# Estimates from a network trained on simulations for real and hypothetical materials (not simulated directly)

- cubic ZnTe(110)/tetragonal XeIF7(001) stack: ML-r2SCAN+rVV10 (remark: this method failed a lab check) work of separation 0.17 J/m²
- rhombohedral CoBaTe3(0001) slab (R-3, No. 148): ML-r2SCAN+rVV10 work function 4.63 eV
- orthorhombic CsK2SrCl5 (Immm, No. 71): ML-r2SCAN+rVV10 mean electron mass 0.50 m_e
- interface between Ca3Au and GaAs(110): ML-r²SCAN interface energy -1.36 J/m²
- monoclinic Rb4PbO4(101) slab (P2_1/c, No. 14), from the bulk band edges: ML-r2SCAN+rVV10 ionization energy 3.59 eV
- tetragonal GaFeP2 (P-4m2, No. 115), P_Fe defect: ML-HSE (remark: further charges may be stable) transition level above valence band (0/-1) 1.34 eV
- monoclinic Ca6Sc9Pb5S5 (C2/m, No. 12), neutral V_Pb defect, Pb-rich: ML-r²SCAN defect formation energy 3.01 eV
- triclinic Tb3AgGeS7 (P-1, No. 2): ML-r²SCAN hole mass 1.37 m_e
- amorphous Se0.79Si0.21: ML-r2SCAN+D3 (remark: a learned potential made the glass) formation energy -0.22 eV/atom
- amorphous Se43Al31Y26 oxynitride with 16% N: ML-r²SCAN (remark: a learned potential made the glass) estimated gap with tail states 2.94 eV
- β-Al0.75In0.25GaO3/β-Al0.5Ga1.5O3 on β-AlGaO3(001): an ML model of a dielectric-dependent hybrid+SOC (remark: this method failed a lab check) hole barrier from the first layer into the second 0.01 eV
- triclinic SrZr(AsO4)2(001) slab (P-1, No. 2): ML-r²SCAN surface energy 0.61 J/m2
- cubic AlSb(110)/orthorhombic ZrO2(110) heterointerface: ML-r2SCAN+rVV10 with HSE06 band edges valence offset (film less substrate) 3.98 eV
- interface between ScB12 and 6H-SiC(000-1): ML-r2SCAN with HSE06 band edges (remark: this method failed a lab check) electron barrier 1.68 eV
- cubic V6Co16Si7(111) slab (Fm-3m, No. 225): ML-r²SCAN surface energy 2.46 J/m2
- trigonal Ta6Ag3AsS10 (P-31c, No. 163): ML-r²SCAN shear modulus 34.1 GPa
- tetragonal Sc2VFe5C2(110) slab (P4/mbm, No. 127): ML-r²SCAN surface energy 2.12 J/m2
- V2C3O3H3I2 (Cmc21): ML-r²SCAN hole mass 7.4 m_e
- orthorhombic Sr3CrO6 (Cmc2_1, No. 36): ML-r²SCAN electronic permittivity 3.89
- rhombohedral Cs3Ir2O8 (R-3m, No. 166), pair of Cs_Ir and Ir_Cs antisite defects, charge: 0: ML-r²SCAN energy to exchange two nearby atoms 4.84 eV
- orthorhombic RaGa2S4(010) slab (Cccm, No. 66), from the bulk band edges: ML-r²SCAN ionization energy 4.27 eV
- Al2Sn(BO3)2F2 (I41/amd): ML-r2SCAN and HSE06 electronic permittivity 2.57
- orthorhombic Ga8Ni2In3 (Cmmm, No. 65): ML-r²SCAN estimated band gap 0.00 eV
- Zn2In3Ni4Bi2Sb4F3 (R-3), (21-34) surface: ML-r2SCAN+rVV10 surface energy 0.71 J/m2